ML estimates for real and hypothetical materials (not simulated directly):

## InGaAs2(001) contacted by VNi2
ML-r2SCAN results
specific interfacial energy: 0.90 J/m2

## Ru2P on Si(110), with segregated F
ML-r2SCAN results
specific interfacial energy: -0.97 J/m2

## CdSe(000-1) contacted by PtTe2
ML-r2SCAN results
specific interfacial energy: 0.43 J/m2

## GaAs(001) contacted by ScAl3
ML-r2SCAN results
specific interfacial energy: 0.40 J/m2

## O-terminated diamond(001) contacted by Ta2Si
ML-r2SCAN results
specific interfacial energy: -2.57 J/m2

## AlGaSb2(001) contacted by YB12
ML-r2SCAN results
specific interfacial energy: 1.34 J/m2

## AlAs(110) contacted by Pd2B
ML-r2SCAN results
specific interfacial energy: 0.54 J/m2

## NbH2 on ZnO(0001)
ML-r2SCAN results
specific interfacial energy: -1.69 J/m2